{"compound": "F8 Fe1 In2 Ti1", "space_group": "P-1", "method": "ML-r²SCAN+U+rVV10", "compression modulus [GPa]": 31.7}
{"compound": "melt-quenched amorphous germanium-antimony-tellurium-selenium (35 at.% Ge, 11 at.% Sb, 23 at.% Te and 31 at.% Se)", "method": "ML-r²SCAN+rVV10", "remark": "a learned potential made the glass", "density [g/cm^3]": 5.17}